Estimated by a model fitted to DFT

The first-neighbour pair formed by one Te atom in place of a host O atom and the Nb-on-Hf substitution in HfO2 [Pca21] was studied in ML-estimated HSE06 (remark: shallow levels aren't counted), where its CBM-referenced depth of ε(-2/-3) equals 0.48 eV.